formula & theory & remark & static dielectric constant \\
\hline
amorphous silicon titanium hafnium oxide (Si$_{0.4}$Ti$_{0.35}$Hf$_{0.25}$O$_2$) & ML-r2SCAN & a learned potential made the glass & 11.5 \\
a-NbSiTiO$_x$ (Nb:Si:Ti = 58:24:18) & ML-r2SCAN & a learned potential made the glass & 16.6 \\